Estimated by a model fitted to DFT

compound, theory, remark, work of separation [J/m²]
FeAl6(100) (Cmcm)/ScB2(10-11) (P6/mmm) junction, estimated r2SCAN+rVV10, -, 2.63
Y(0001)/Nb2O5(110) (B-type pentoxide structure), estimated r2SCAN+rVV10, this method failed a lab check: a work of adhesion's change between two substrates, 3.59
Ir2Si(001) (Pnma)/AgGaS2(101) (I-42d) junction, estimated r2SCAN+rVV10, this method failed a lab check: work of separation, 1.79
P4132 Nb3Al2C(100) on P42/mnm MoO2(001), estimated r2SCAN+rVV10, -, 3.42
Ca(111)/YOF(0001) (rhombohedral oxyfluoride structure), estimated r2SCAN+rVV10, this method failed a lab check: a work of adhesion's change between two substrates, 0.54
ZrSiSe(001) (P4/nmm)/GaN(10-10) (P63mc) junction, estimated r2SCAN+rVV10, this method failed a lab check: work of separation, 0.49
In(001) (I4/mmm)/SnS(100) (Pnma) junction, estimated r2SCAN+rVV10, this method failed a lab check: work of separation, 0.45
R-3c Ti2O3(11-20) on P4/mmm CuAu(101), estimated r2SCAN+rVV10, -, 1.75
Fe(100) (Im-3m)/Rh(100) (Fm-3m) junction, estimated r2SCAN+rVV10, -, 4.82
ZrN(100) (Fm-3m)/In2O3(100) (Ia-3) junction, estimated r2SCAN+rVV10, this method failed a lab check: work of separation, 2.01
Fm-3m DyH2(111) on Im-3m Ra(100), estimated r2SCAN+rVV10, -, 0.73
Au(100) (Fm-3m)/WB2(10-12) (P63/mmc) junction, estimated r2SCAN+rVV10, -, 3.04